formula; symmetry; system; method; phonon thermal conductivity of the isotopically pure crystal [W/m-K]
rubidium potassium manganese chloride (Rb2KMnCl6); P2_1/c; T/K = 300; ML-r2SCAN+U+rVV10; 0.46